Values estimated by a neural network for possibly hypothetical materials.

## RhO<sub>2</sub>/SiGe (110) stack
ML-DFT (r2SCAN) results
interfacial energy σ: -5.58 J m⁻²

## monoclinic Ti<sub>2</sub>Rh<sub>5</sub>Ga [P2/c]
ML-DFT (r2SCAN) results
bulk elastic modulus: 230 GPa

## tetragonal dicobalt germanide [P4/nmm]
ML-DFT-PBEsol results
E<sub>form</sub>: -0.12 eV/atom

## LaPtAl [Pnma]
ML-DFT (r2SCAN) results
bulk elastic modulus: 97 GPa

## glassy GeO<sub>2</sub>-TiO<sub>2</sub>-SiO<sub>2</sub>-ZrO<sub>2</sub> (molar ratio 40:24:18:18)
ML-r2SCAN+rVV10 results
remark: a learned potential made the glass
energy of formation ΔE<sub>f</sub>: -2.64 eV/atom

## Cu (111)–monolayer SnS interface
ML-r2SCAN+rVV10 with HSE06 band edges results
remark: this method failed a lab check
n-SBH: 0.90 eV

## monoclinic TaAs<sub>2</sub> (20-1)/cubic La<sub>2</sub>Hf<sub>2</sub>O<sub>7</sub> (110) interface
ML-r2SCAN+rVV10 with HSE06 band edges results
remark: this method failed a lab check
n-SBH: 2.64 eV

## Ir (001) deposited on Si<sub>2</sub>N<sub>2</sub>O (010)
ML-r2SCAN+rVV10 with HSE06 band edges results
n-SBH: 4.46 eV

## monoclinic KCrP<sub>2</sub>O<sub>7</sub> [P2<sub>1</sub>/c]
ML-r2SCAN+U+rVV10 results
average electron effective mass: 6.1 m_0

## W (110) deposited on MgTiO<sub>3</sub> (10−14)
ML-r2SCAN+rVV10 results
remark: this method failed a lab check
work of separation: 1.70 J m⁻²

## monoclinic MnFe<sub>3</sub>CoP<sub>4</sub>O<sub>16</sub> [P2<sub>1</sub>]
ML-r2SCAN+U results
m<sub>h</sub>*: 18.3 m_0

## cubic LaMg (110) deposited on tetragonal Ba<sub>2</sub>ZrO<sub>4</sub> (001)
ML-r2SCAN+rVV10 results
remark: this method failed a lab check
work of separation: 0.94 J m⁻²

## glassy TeO<sub>2</sub>-HfO<sub>2</sub>-La<sub>2</sub>O<sub>3</sub> (molar ratio 84.2:10.5:5.3)
ML-r2SCAN with HSE06's shift results
remark: a learned potential made the glass; this method failed a lab check
predicted Tauc bandgap E<sub>g</sub>: 3.68 eV

## crystalline Ti<sub>3</sub>AlN<sub>4</sub> gate on amorphous HfO<sub>2</sub>, with 2 O/nm² at the interface
ML-DFT (r2SCAN) results
remark: a learned potential made the glass
work of adhesion W<sub>ad</sub> for rigid separation: 3.75 J m⁻²

## tetragonal HgZnSiS<sub>4</sub> [I-4], (101) surface, from the bulk band edges
ML-r2SCAN+rVV10 results
E<sub>vac</sub> − E<sub>VBM</sub>: 6.67 eV

## monoclinic Cs<sub>2</sub>K<sub>3</sub>AsOsBr<sub>12</sub> [P2<sub>1</sub>]
ML-hybrid DFT (HSE06) results
predicted band gap E<sub>g</sub>: 1.64 eV

## Tl in Cu at 900 K
ML-DFT (r2SCAN) results
GB segregation free energy: -0.72 eV

## orthorhombic Cs<sub>4</sub>Mg<sub>3</sub>H<sub>10</sub> [Cmce], Ti-on-Mg substitution (Ti<sub>Mg</sub>)
ML-DD-RSH-CAM results
remark: further charges may be stable
(+/0) level relative to the valence band maximum: 3.61 eV

## amorphous Ni65Zr30Hf5
ML-DFT (r2SCAN) results
remark: a learned potential made the glass
density (d): 8.57 g/cm3

## monoclinic K<sub>2</sub>BeO<sub>2</sub> [P2<sub>1</sub>/c]
ML-hybrid DFT (HSE06) results
high-frequency dielectric constant: 2.45

## B2SbAs [P-4m2], Sb on B's site
ML-DD-RSH-CAM results
remark: further charges may be stable
(+/0) level relative to the valence band maximum: 0.98 eV

## TiO<sub>2</sub> (110) [P4<sub>2</sub>/mnm] deposited on tetragonal SrTiN<sub>2</sub> (001)
ML-r2SCAN+rVV10 results
remark: this method failed a lab check
work of separation: 0.82 J m⁻²

## tetragonal Ba<sub>2</sub>VGa<sub>3</sub>Ge<sub>4</sub> [P-4m2]
ML-DFT (r2SCAN) results
E<sub>form</sub>: -0.42 eV/atom

## Hf2Si on β-Ga2O3(100)
ML-r2SCAN with HSE06 band edges results
remark: this method failed a lab check
n-SBH: 0.07 eV

## monoclinic In<sub>3</sub>Ir<sub>5</sub>S<sub>12</sub> [C2/c], temperature: 300
ML-r2SCAN+rVV10 results
κ<sub>L</sub> (avg., isotopically pure, 300 K, r2SCAN-BTE): 11.2 W m-1 K-1

## Zn (0001) deposited on GaPO<sub>4</sub> (01−12)
ML-r2SCAN+rVV10 with HSE06 band edges results
n-SBH: 2.13 eV

## orthorhombic ScAgZnSn [Pmmm]
ML-DFT (r2SCAN) results
bulk elastic modulus: 84 GPa

## trigonal RbSbMnBr<sub>6</sub> [P312]
ML-r2SCAN+rVV10 results
predicted band gap E<sub>g</sub>: 2.93 eV

## amorphous In80Si14W6 oxide
ML-DFT (r2SCAN) results
remark: a learned potential made the glass
zero-frequency dielectric constant: 14.9

## Cu<sub>3</sub>Au (111)–monolayer WSe<sub>2</sub> interface
ML-r2SCAN+rVV10 results
work of adhesion W<sub>adh</sub> for rigid separation: 0.69 J m⁻²

## amorphous Si64C20H8N8 at 2.263 g/cm³
ML-DFT (r2SCAN) results
remark: a learned potential made the glass
zero-frequency dielectric constant: 14.1

## glassy S<sub>46</sub>In<sub>31</sub>Sb<sub>23</sub>
ML-r2SCAN with HSE06's shift results
remark: a learned potential made the glass; this method failed a lab check
predicted Tauc bandgap E<sub>g</sub>: 0.83 eV